Machine-learning estimates, not calculations

{"formula": "rhombohedral LaAlO3", "sg": "R-3c", "case": "Be on the La site next to Ti replacing a La atom", "xc": "estimated HSE06", "remark": "shallow levels aren't counted", "0/-1 transition level relative to the CBM (downward) [eV]": 1.9}
{"formula": "ZrSiO4", "sg": "I41/amd", "case": "Be on Zr's site next to Y on Zr's site", "xc": "estimated HSE06", "remark": "shallow levels aren't counted", "energy of the 0/-1 transition below the conduction band bottom [eV]": 5.57}
{"formula": "β-Ga2O3", "sg": "C2/m", "case": "nearest-neighbor pair of an extra, interstitial Mn atom and Ti at a Ga site", "xc": "ML-HSE06", "remark": "shallow levels aren't counted", "transition level below conduction band (+4/+3) [eV]": 3.09}
{"formula": "4H-SiC", "case": "Al at a site normally held by Si immediately neighbouring the N_Si substitutional defect", "xc": "ML-predicted HSE06", "remark": "shallow levels aren't counted", "-1/-2 level below the conduction band minimum [eV]": 0.18}
{"formula": "A-type La2O3", "case": "complex of Sn substituting for La and a vacancy on the O site", "xc": "ML-predicted HSE06", "remark": "shallow levels aren't counted", "-2/-3 transition level relative to the CBM (downward) [eV]": 0.7}
{"formula": "diamond cubic Si", "sg": "Fd-3m", "case": "single Mn interstitial adjacent to the C_i defect", "xc": "surrogate HSE06", "remark": "shallow levels aren't counted", "distance of the +1/0 level below the conduction band [eV]": 0.3}
{"formula": "C", "sg": "Fd-3m", "case": "B on C's site next to Pt on C's site", "xc": "ML-estimated HSE06", "remark": "shallow levels aren't counted", "depth of the -1/-2 level below the CBM [eV]": 0.85}
{"formula": "InGaZnO4", "sg": "P2/m", "case": "complex of La replacing an In atom and O substituting for Zn, an ordered alloy", "xc": "ML-HSE06", "remark": "shallow levels aren't counted", "-1/-2 transition level relative to the CBM (downward) [eV]": 0.13}
{"formula": "baddeleyite-type HfO2", "case": "C_i defect next to a single Nb atom replacing Hf", "xc": "estimated HSE06", "remark": "shallow levels aren't counted", "-3/-4 level below the conduction band minimum [eV]": 0.09}
{"formula": "c-BN", "case": "complex of a single Na interstitial and the Ga-on-B substitution at nearest-neighbour separation", "xc": "ML-HSE06", "remark": "shallow levels aren't counted", "transition level below conduction band (+1/0) [eV]": 1}
{"formula": "bixbyite In2O3", "case": "1NN complex of a single Si atom replacing In with a single P atom replacing O", "xc": "ML-HSE06", "remark": "shallow levels aren't counted", "+6/+4 transition level relative to the CBM (downward) [eV]": 1.56}